Q: What does ML-r2SCAN with HSE06 band edges give for interstitial Zn in RbAg3S2 (C2/m) (in the growth that favours it most) (remark: further charges may be stable)?
A: The defect formation energy at mid-gap is 1.74 eV.

Q: What does ML-r2SCAN+U+rVV10 give for CrSc$_{2}$F$_{8}$ (Ibam) (at 300 K)?
A: The phonon thermal conductivity of the isotopically pure crystal is 2.68 W m-1 K-1.

Task: estimate the ML-r2SCAN+rVV10 with HSE06 band edges result for palladium(111) (Fm$\bar{3}$m) on top of RbSmO$_{2}$(0001) (R$\bar{3}$m) (remark: this method failed a lab check; 4f levels left out).
Answer: n-type SBH 4.23 eV

Task: estimate the ML-r²SCAN result for a dilute Ba solute in alpha-Ta.
Answer: solution energy relative to the elemental solute 5.01 eV

Q: What does ML-r²SCAN give for amorphous Hf$_{0.82}$Ta$_{0.13}$Si$_{0.05}$O$_{2.06}$ (remark: a learned potential made the glass)?
A: The ε(0) is 18.2.

Task: estimate the ML-r2SCAN0 result for Hf$_{7}$PdSr$_{16}$O$_{32}$ (P1).
Answer: estimated band gap 4.56 eV

Q: What does ML-HSE06 give for Ti$_{3}$OsO$_{8}$ (Ia$\bar{3}$)?
A: The high-frequency dielectric constant is 7.50.

Q: What does ML-r²SCAN give for Al$_{4}$ZrNiSr$_{2}$ (R3m)?
A: The estimated band gap is 0.00 eV.

Q: What does ML-r2SCAN+rVV10 give for Al$_{3}$LaTe$_{6}$ (P2$_{1}$/c) (at 300 K)?
A: The phonon thermal conductivity of the isotopically pure crystal is 0.74 W m-1 K-1.

Task: estimate the ML-r²SCAN result for CuPd6In2 (C2/m).
Answer: estimated band gap 0.00 eV

Task: estimate the ML-r²SCAN result for the (101) surface of SrB2O4 (Cc) (from the bulk band edges).
Answer: VBM depth below vacuum 6.79 eV

Q: What does ML-r2SCAN+rVV10 give for 1L hafnium disulfide supported on cadmium(0001)?
A: The energy per unit area to separate the interface into unrelaxed slabs is 0.52 J/m².